According to ML-r2SCAN+rVV10 shifted to the HSE06 gap, CsCaInAs2 (C2/m, no. 12) has a predicted onset above band gap of 0.121 eV.
According to ML-r2SCAN shifted to the HSE06 gap, Pr3Zr2Ga5O16 (Pmn21, no. 31) (remark: 4f levels left out) has a predicted onset above band gap of 0.227 eV.
At the ML-r2SCAN shifted to the HSE06 gap + spin-orbit coupling level, KAg3Pa4O12 (Im-3, no. 204) shows a predicted onset above band gap of 0.368 eV.
At the ML-r2SCAN shifted to the HSE06 gap + spin-orbit coupling level, Tl3SbF4Br2 (C2, no. 5) shows a predicted onset above band gap of 0.188 eV.
At the ML-r2SCAN+rVV10 shifted to the HSE06 gap level, NH4BAsSe4F (Cc, no. 9) shows a predicted onset above band gap of 0.169 eV.
According to ML-r2SCAN+rVV10 shifted to the HSE06 gap, Ti2H12Br4HgN2Ga (P21/m, no. 11) has a predicted onset above band gap of 0.154 eV.
According to ML-r2SCAN+rVV10 shifted to the HSE06 gap, C6H3ClF5N (P-1) has a predicted onset above band gap of 0.077 eV.
According to ML-r2SCAN shifted to the HSE06 gap, Cs24H20Br3Cl (P1) has a predicted onset above band gap of 0.097 eV.
At the ML-r2SCAN shifted to the HSE06 gap + spin-orbit coupling level, CaZnUO5 (C2/c) shows a predicted onset above band gap of 0.263 eV.
According to ML-r2SCAN shifted to the HSE06 gap, Mg2ZrO4 (P4322) has a predicted onset above band gap of 0.187 eV.
At the ML-r2SCAN+U shifted to the HSE06 gap level, Ce2Ge2O7 (I41/a, no. 88) shows a predicted onset above band gap of 0.289 eV.
At the ML-r2SCAN+rVV10 shifted to the HSE06 gap level, C9H7ClN2 (P-1, no. 2) shows a predicted onset above band gap of 0.066 eV.
According to ML-r2SCAN+rVV10 shifted to the HSE06 gap, Ba2Si2Te5 (Pna21, no. 33) has a predicted onset above band gap of 0.174 eV.
According to ML-r2SCAN+U shifted to the HSE06 gap, Sm3Fe5O12 (Ia-3d) (remark: 4f levels left out) has a predicted onset above band gap of 0.492 eV.
At the ML-r2SCAN+rVV10 shifted to the HSE06 gap level, Cs2RbCd2Cl7 (I4/mmm, no. 139) shows a predicted onset above band gap of 0.603 eV.
At the ML-r2SCAN shifted to the HSE06 gap + spin-orbit coupling level, Cs6Rb4Mg2Ni3Pb5F30 (P-1, no. 2) shows a predicted onset above band gap of 0.112 eV.
According to ML-r2SCAN+rVV10 shifted to the HSE06 gap, Ba6Sb3As (P21/c, no. 14) has a predicted onset above band gap of 0.179 eV.
According to ML-r2SCAN+rVV10 shifted to the HSE06 gap, C3H7N3O4S (P21/c, no. 14) has a predicted onset above band gap of 0.076 eV.
At the ML-r2SCAN shifted to the HSE06 gap + spin-orbit coupling level, RbLu3O4Cl2 (Amm2, no. 38) shows a predicted onset above band gap of 0.516 eV.
At the ML-r2SCAN+U+rVV10 shifted to the HSE06 gap level, AgZnF6 (C2/m, no. 12) shows a predicted onset above band gap of 0.125 eV.
At the ML-r2SCAN+rVV10 shifted to the HSE06 gap level, C2H18MgN2O12Mo2 (P-1) shows a predicted onset above band gap of 0.044 eV.
At the ML-r2SCAN shifted to the HSE06 gap level, RbSbTeI2F6 (P21, no. 4) shows a predicted onset above band gap of 0.069 eV.
According to ML-r2SCAN shifted to the HSE06 gap + spin-orbit coupling, Cs2AgIrH6 (P-3m1, no. 164) has a predicted onset above band gap of 0.235 eV.
At the ML-r2SCAN+rVV10 shifted to the HSE06 gap level, Cs2USe3 (C2/m, no. 12) shows a predicted onset above band gap of 0.136 eV.
According to ML-r2SCAN shifted to the HSE06 gap, cesium hexafluoroarsenate (R-3, no. 148) has a predicted onset above band gap of 0.560 eV.
At the ML-r2SCAN+U shifted to the HSE06 gap level, Ba6Pa4S7O7 (Pban, no. 50) shows a predicted onset above band gap of 0.043 eV.
At the ML-r2SCAN shifted to the HSE06 gap level, Lu3Mg3NbZnO11 (C2/c) shows a predicted onset above band gap of 0.233 eV.
At the ML-r2SCAN+U shifted to the HSE06 gap level, Sr2O2ICl (P4mm, no. 99) shows a predicted onset above band gap of 0.744 eV.
According to ML-r2SCAN+U shifted to the HSE06 gap, Mo3O5 (P-3, no. 147) has a predicted onset above band gap of 0.134 eV.
At the ML-r2SCAN+rVV10 shifted to the HSE06 gap level, K2RbCaCdRuCl11 (C2/c, no. 15) shows a predicted onset above band gap of 0.082 eV.
At the ML-r2SCAN+rVV10 shifted to the HSE06 gap level, KLiTiTe3 (C2/c, no. 15) shows a predicted onset above band gap of 0.077 eV.
According to ML-r2SCAN+rVV10 shifted to the HSE06 gap, NaLiAg2I4 (I-4, no. 82) has a predicted onset above band gap of 0.035 eV.